Estimates for ideal, clean interfaces

At the ML-r2SCAN+rVV10 level, Pm-3m Ti3AlN(110) on Im-3m Mo(100) shows a work of separation (WoS) of 4.86 J m-2.
At the ML-r2SCAN+rVV10 level, ε-Ni3N(0001) covered by cubic YIr2(111) shows a work of separation (WoS) of 3.85 J m-2.
At the ML-r2SCAN+rVV10 level, orthorhombic K2Se3(110) covered by WC-type ZrTe(11-20) (remark: this method failed a lab check: work of separation) shows a work of separation (WoS) of 1.49 J m-2.
At the ML-r2SCAN+rVV10 level, rhombohedral LiCoO2(0001) covered by rhombohedral BaGeF6(01-12) shows a work of separation (WoS) of 0.55 J m-2.
According to ML-r2SCAN+rVV10, rhombohedral MgCO3(10-14) covered by FeB-type TiB(101) (remark: this method failed a lab check: work of separation) has a work of separation (WoS) of 1.45 J m-2.
According to ML-r2SCAN+rVV10, tetragonal MnF2(100) covered by pyrite CuS2(110) (remark: this method failed a lab check: work of separation) has a work of separation (WoS) of 0.48 J m-2.
At the ML-r2SCAN+rVV10 level, Fm-3m Ir2P(110) on Pm-3m TiRu(110) shows a work of separation (WoS) of 4.77 J m-2.
According to ML-r2SCAN+rVV10, rhombohedral RbLuSe2(0001) covered by monoclinic Ni3Sn4(20-1) (remark: this method failed a lab check: work of separation) has a work of separation (WoS) of 0.47 J m-2.
At the ML-r2SCAN+rVV10 level, monoclinic TiS3(10-1) covered by cubic LuPd(110) (remark: this method failed a lab check: work of separation) shows a work of separation (WoS) of 2.46 J m-2.
According to ML-r2SCAN+rVV10, P-Ti3AlC(100) covered by body-centered cubic Na(100) has a work of separation (WoS) of 0.94 J m-2.
At the ML-r2SCAN+rVV10 level, cubic Nb3Pt(111) covered by body-centered cubic V(110) shows a work of separation (WoS) of 4.61 J m-2.
According to ML-r2SCAN+rVV10, cubic La2O3(110) covered by full-Heusler Co2FeAl(110) (remark: this method failed a lab check: work of separation) has a work of separation (WoS) of 1.12 J m-2.
At the ML-r2SCAN+rVV10 level, B2 YbIn(100) covered by tetragonal CoPt(001) shows a work of separation (WoS) of 3.65 J m-2.
According to ML-r2SCAN+rVV10, Pnnm CuSe2(010) on P21212 Pd7Se4(010) has a work of separation (WoS) of 1.29 J m-2.
At the ML-r2SCAN+rVV10 level, Fm-3m MgSe(100) on F-43m AlP(100) shows a work of separation (WoS) of 1.16 J m-2.
At the ML-r2SCAN+rVV10 level, CsCl-type HoMg(100) covered by orthorhombic Cu3Ge(001) shows a work of separation (WoS) of 2.73 J m-2.
According to ML-r2SCAN+rVV10, body-centered cubic V(110) covered by FeB-type ZrGe(010) has a work of separation (WoS) of 3.7 J m-2.
At the ML-r2SCAN+rVV10 level, W(110) on AlF3(10−10) (rhombohedral trifluoride structure) (remark: this method failed a lab check: a work of adhesion's change between two substrates) shows an interfacial cleavage energy of 0.91 J m-2.
At the ML-r2SCAN+rVV10 level, P6/mmm ThIr5(11-21) on P63/mmc Co(10-11) shows a work of separation (WoS) of 4.13 J m-2.
At the ML-r2SCAN+rVV10 level, P63/mmc Ru(10-11) on Fm-3m Co2MnGa(100) shows a work of separation (WoS) of 5.66 J m-2.
According to ML-r2SCAN+rVV10, trigonal SrMg2Bi2(0001) covered by cubic GeTe(111) has a work of separation (WoS) of 0.54 J m-2.
At the ML-r2SCAN+rVV10 level, trigonal CaSb2O6(10-11) covered by D0a Cu3Al(100) (remark: this method failed a lab check: work of separation) shows a work of separation (WoS) of 1.83 J m-2.
At the ML-r2SCAN+rVV10 level, palmierite-type Sr3V2O8(0001) covered by orthorhombic SrZnO2(001) shows a work of separation (WoS) of 1.15 J m-2.
According to ML-r2SCAN+rVV10, Fm-3m NiO(100) on Pnma CaZrO3(010) has a work of separation (WoS) of 1.88 J m-2.